# A fitted model's guesses for possibly hypothetical materials (not calculations)

Calculations on the (001) surface of PbBrCl (Pnma) (from the bulk band edges) with ML-DFT-HSE06 yield an ionization energy of 7.21 eV.
With ML-r2SCAN+U, we obtain for Ba5Mg5O14 (001) (C2, monoclinic) (from the bulk band edges) an ionization energy of 3.68 eV.
Calculations on SbTe4AsSe4 (01-18) (R3m, rhombohedral) (from the bulk band edges) with ML-r2SCAN+rVV10 yield an ionization energy of 5.03 eV.
With ML-DFT-HSE06, we obtain for La12OCl34 (021) (Pm, monoclinic) (from the bulk band edges) an ionization energy of 8.41 eV.
Calculations on Ni3(YO3)2 (120) (Pnnm, orthorhombic) (from the bulk band edges) with ML-DFT-HSE06 yield an ionization energy of 5.74 eV.
Calculations on NiCr2S4 (311) (Aem2, orthorhombic) (from the bulk band edges) with ML-DFT-HSE06 yield an ionization energy of 6.30 eV.
With ML-r2SCAN+rVV10, we obtain for ScInTe3 (100) (Cmc21, orthorhombic) (from the bulk band edges) an ionization energy of 5.26 eV.
With ML-DFT-r2SCAN, we obtain for NaBF4 (001) (Pnma, orthorhombic) (from the bulk band edges) an ionization energy of 9.87 eV.
With ML-DFT-r2SCAN, we obtain for BePt2S3 (110) (I-4m2, tetragonal) (from the bulk band edges) an ionization energy of 5.81 eV.
With ML-DFT-HSE06, we obtain for LiCoZrS4 (011) (Imma, orthorhombic) (from the bulk band edges) an ionization energy of 5.42 eV.
With ML-DFT-r2SCAN, we obtain for the (110) surface of CdBeS2 (Pna21) (from the bulk band edges) an ionization energy of 6.42 eV.
With ML-DFT-r2SCAN, we obtain for Mg3In2Si3O12 (110) (Ia-3d, cubic) (from the bulk band edges) an ionization energy of 7.71 eV.